The following values are all machine-learning estimates of the named functional's results, rather than calculations or measurements. Some random noise has been added.

Entry for the Cu(111)/orthorhombic perovskite-type NaTaO3(010) junction incorporating a sheet density of 5.6e14 fluorine atoms per cm² (remark: not checked against measurements): ML-estimated DFT-r2SCAN work of separation (relaxed separated slabs minus the joined interface, per unit area, with the impurity on its preferred side) = 0.76 J/m2.
We consider bixbyite-type Y2O3(110) covered first with 0.80 ML of magnesium and then with Pd(001) (remark: this method failed a lab check: a work of adhesion's change between two substrates), for which the ML-estimated r²SCAN+rVV10 relaxed work of adhesion is 2.3 J/m2.
ML-estimated DFT-r2SCAN predicts the interfacial work of separation for a layer of Ta(110) on a substrate of rock salt-type ZrN(001) with 8.6e14 atoms/cm² of sulfur sandwiched between them (remark: not checked against measurements) to be 1.3 J/m2.
The relaxed work of separation (impurity left on the energetically preferred surface) that ML-estimated r²SCAN+rVV10 assigns to Au(111) on C40-type TaSi2(11-21) with 13.9 atoms/nm² of oxygen where the two meet (remark: this method has passed no lab check, and failed one on pairs that react) is 0.87 J/m2.
We report the ML-estimated r²SCAN+rVV10 relaxed work of separation for an interface holding 0.80 ML of boron between Sb(0001) and ilmenite-type MgTiO3(10-14) (remark: this method failed a lab check: a work of adhesion's change between two substrates) as 0.44 J/m2.
At the ML-estimated DFT-r2SCAN level, the relaxed work of separation (cost per unit area of detaching the film, with the impurity on the more favourable face) for the Os(0001)-on-ZrO2(101) (tetragonal zirconia type) interface carrying phosphorus at a coverage of 0.57 ML (remark: not checked against measurements) is 0.7 J/m2.
Checked the ML-estimated DFT-r2SCAN impurity-modified work of separation for the interface between Ga(010) and SiC(11-20) (4H type) containing sulfur at 10.3 atoms per nm² (remark: not checked against measurements) and got about 1.23 J/m2.
